Surrogate-model predictions

{"compound": "monoclinic HfO2", "space_group": "P21/c", "system": "B on Hf's site next to interstitial Be", "method": "estimated HSE06", "remark": "shallow levels aren't counted", "Ec − ε(3+/2+) [eV]": 5.48}
{"compound": "corundum (Al2O3)", "system": "pair made of a Fe-on-Al substitution and O on the Al site", "method": "ML-estimated HSE06", "remark": "shallow levels aren't counted", "Ec − ε(0/1−) [eV]": 4.36}
{"compound": "cubic BAs", "space_group": "No. 216", "system": "pair made of a Be-on-B substitution and an O-on-As substitution", "method": "surrogate HSE06", "remark": "shallow levels aren't counted", "Ec − ε(0/1−) [eV]": 0.58}
{"compound": "wurtzite GaN", "space_group": "No. 186", "system": "pair made of an Ag-on-Ga substitution and a C-on-N substitution", "method": "ML-predicted HSE06", "remark": "shallow levels aren't counted", "Ec − ε(2−/3−) [eV]": 0.14}
{"compound": "m-ZrO2", "system": "pair made of an Y-on-Zr substitution and interstitial Co", "method": "surrogate HSE06", "remark": "shallow levels aren't counted", "Ec − ε(1−/2−) [eV]": 0.2}
{"compound": "cubic Sc2O3", "space_group": "Ia-3", "system": "La on Sc's site next to a vacancy of O", "method": "ML-estimated HSE06", "remark": "shallow levels aren't counted", "Ec − ε(2+/1+) [eV]": 2.26}
{"compound": "h-BN", "space_group": "P63/mmc", "system": "vacancy of N next to interstitial Na", "method": "ML-estimated HSE06", "remark": "shallow levels aren't counted", "Ec − ε(2+/1+) [eV]": 3.94}
{"compound": "C", "space_group": "No. 227", "system": "pair made of a Mg substitutional and interstitial Mn", "method": "ML-estimated HSE06", "remark": "shallow levels aren't counted", "Ec − ε(2+/1+) [eV]": 4.31}
{"compound": "ZnTe", "space_group": "F-43m", "system": "B on Zn's site next to interstitial Te", "method": "ML-predicted HSE06", "remark": "shallow levels aren't counted", "Ec − ε(1+/1−) [eV]": 0.35}
{"compound": "β-Ga2O3", "space_group": "C2/m", "system": "K on Ga's site next to interstitial Cu", "method": "ML-HSE06", "remark": "shallow levels aren't counted", "Ec − ε(2+/1+) [eV]": 3.55}
{"compound": "alpha-quartz SiO2", "space_group": "No. 154", "system": "pair made of a Sn-on-Si substitution and a Sn-on-Si substitution", "method": "ML-HSE06", "remark": "shallow levels aren't counted", "Ec − ε(1−/2−) [eV]": 1.09}
{"compound": "Cu2O", "space_group": "Pn-3m", "system": "Ga on Cu's site next to Zn on Cu's site", "method": "ML-estimated HSE06", "remark": "shallow levels aren't counted", "Ec − ε(2+/1+) [eV]": 1.34}